Estimated by a model fitted to DFT

Formula	Method	Remark	Work of separation [J/m²]
tetragonal Pt2Si(100) grown on tetragonal InGaP2(001) [zincblende (100)]	estimated r²SCAN+rVV10	this method failed a lab check: work of separation	1.6
tetragonal Zr5Te4(110) grown on cubic TaN(100)	estimated r²SCAN+rVV10	-	1.3